Rough figures, taken from calculations and perturbed at random

Formula	Case	Theory	Result
monoclinic HfO2	complex of Sc in place of one Hf atom and a W_Hf substitution	approximate HSE06	E(+2/+1) − E_VBM 0.34 eV
wurtzite GaN	Sc substituting for Ga immediately neighbouring P substituting for N	approximate HSE06	thermodynamic +1/0 level above the valence band -0.35 eV
Hf0.5Zr0.5O2 in hafnia's polar orthorhombic form, with Hf and Zr in alternate (001) planes	N in place of one O atom paired with Ta replacing a Hf atom	approximate HSE06	position of the 0/-1 level above the VBM 5.66 eV